| Compound | Space group | Theory | Energy separation of the spin-split valence bands [meV] |
|---|---|---|---|
| CsS8Sc5 | C2/m | ML-r2SCAN + spin-orbit coupling | 0.01 |
| Lu4O5 | P1 | ML-r2SCAN + spin-orbit coupling | 14.89 |
| AuP5Sr8 | I-4 | ML-r2SCAN + spin-orbit coupling | 14.36 |
| CdMgPr2Te5 | I4mm | ML-r2SCAN + spin-orbit coupling | 0.10 |